Estimated by a model fitted to DFT

## CuS(0001)/TiNb₃O₆(101̄1) interface
ML-r2SCAN+rVV10 results
remark: this method failed a lab check: work of separation
ideal work of separation (W_sep): 0.94 J m⁻²

## Ir(111) deposited on Zr-terminated Zr₂SnC(0001) (211 MAX type)
ML-r2SCAN+rVV10 results
remark: this method has passed no lab check, and failed one on pairs that react
separation work: 5.63 J m⁻²

## K₂S(110)/PbSb₂O₆(101̄1) interface
ML-r2SCAN+rVV10 results
ideal work of separation (W_sep): 1.2 J m⁻²

## AgIn₅Se₈(001)/KrF₂(101) interface
ML-r2SCAN+rVV10 results
ideal work of separation (W_sep): 0.21 J m⁻²

## VN(100)/CoSi(110) interface
ML-r2SCAN+rVV10 results
ideal work of separation (W_sep): 1.49 J m⁻²

## YPd₃(111)/MoC(101̄1) interface
ML-r2SCAN+rVV10 results
ideal work of separation (W_sep): 2.99 J m⁻²

## Pt₂Ge₃(201)/HgCdO₂(111̄) interface
ML-r2SCAN+rVV10 results
remark: this method failed a lab check: work of separation
ideal work of separation (W_sep): 1.46 J m⁻²

## PtGe₂(110)/Ni₂Si(101) interface
ML-r2SCAN+rVV10 results
ideal work of separation (W_sep): 2.6 J m⁻²

## Nb₂C(201)/CoB(001) interface
ML-r2SCAN+rVV10 results
ideal work of separation (W_sep): 4.78 J m⁻²

## Nb(110)/YCuO₂(101̄0) interface
ML-r2SCAN+rVV10 results
remark: this method failed a lab check: work of separation
ideal work of separation (W_sep): 2.19 J m⁻²

## In(110)/Ag₂GeO₃(010) interface
ML-r2SCAN+rVV10 results
remark: this method failed a lab check: work of separation
ideal work of separation (W_sep): 1.77 J m⁻²

## Zr₃Al₃C₅(0001)/Ag(100) interface
ML-r2SCAN+rVV10 results
ideal work of separation (W_sep): 2.45 J m⁻²

## V₆Si₅(010)/MoP₂(010) interface
ML-r2SCAN+rVV10 results
ideal work of separation (W_sep): 2.63 J m⁻²

## Pd₂B(101)/FeP₂(001) interface
ML-r2SCAN+rVV10 results
remark: this method failed a lab check: work of separation
ideal work of separation (W_sep): 3.03 J m⁻²

## I4/mmm MoSi2(101) on F-43m GaP(110)
ML-r2SCAN+rVV10 results
remark: this method failed a lab check: work of separation
ideal work of separation (W_sep): 1.78 J m⁻²

## P-6m2 TaN(10-11) on Pnma SrNbO3(100)
ML-r2SCAN+rVV10 results
ideal work of separation (W_sep): 3.25 J m⁻²

## LaGa₂(101̄2)/Cu(110) interface
ML-r2SCAN+rVV10 results
ideal work of separation (W_sep): 2.53 J m⁻²

## Xe(100)/OsSb₂(010) interface
ML-r2SCAN+rVV10 results
ideal work of separation (W_sep): 0.21 J m⁻²

## CaBr₂(010)/Ba₂HfS₄(001) interface
ML-r2SCAN+rVV10 results
ideal work of separation (W_sep): 0.36 J m⁻²

## Pb(111) deposited on Si₂N₂O(110) (sinoite type)
ML-r2SCAN+rVV10 results
remark: this method failed its lab check
separation work: 0.86 J m⁻²

## TlSbTe₂(0001)/Sb₂Te₃(0001) interface
ML-r2SCAN+rVV10 results
ideal work of separation (W_sep): 0.31 J m⁻²

## NdPO₄(010)/LiBr(110) interface
ML-r2SCAN+rVV10 results
ideal work of separation (W_sep): 0.51 J m⁻²

## Ag₂F(011̄1)/WSe₂(0001) interface
ML-r2SCAN+rVV10 results
remark: this method failed a lab check: work of separation
ideal work of separation (W_sep): 0.66 J m⁻²

## MgAg(100)/CaZnF₄(101) interface
ML-r2SCAN+rVV10 results
remark: this method failed a lab check: work of separation
ideal work of separation (W_sep): 1.73 J m⁻²

## TiSe(101̄0)/NbSe₃(001) interface
ML-r2SCAN+rVV10 results
ideal work of separation (W_sep): 0.88 J m⁻²

## BaGeF₆(112̄0)/BaMg₂Bi₂(0001) interface
ML-r2SCAN+rVV10 results
ideal work of separation (W_sep): 0.53 J m⁻²

## Ir(100)/ZnIn₂Te₄(100) interface
ML-r2SCAN+rVV10 results
remark: this method failed a lab check: work of separation
ideal work of separation (W_sep): 2.6 J m⁻²

## TaNi₂(110)/Li(110) interface
ML-r2SCAN+rVV10 results
ideal work of separation (W_sep): 2.14 J m⁻²

## YNbO₄(010)/Cs₂ZrCl₆(100) interface
ML-r2SCAN+rVV10 results
ideal work of separation (W_sep): 0.24 J m⁻²

## Im-3m Nb(110) on Pm-3m TiIr3(110)
ML-r2SCAN+rVV10 results
ideal work of separation (W_sep): 6.09 J m⁻²

## KAlF₄(001)/Ba₃SiO₅(001) interface
ML-r2SCAN+rVV10 results
ideal work of separation (W_sep): 0.87 J m⁻²

## LiF(100)/In₄Se₃(010) interface
ML-r2SCAN+rVV10 results
ideal work of separation (W_sep): 0.17 J m⁻²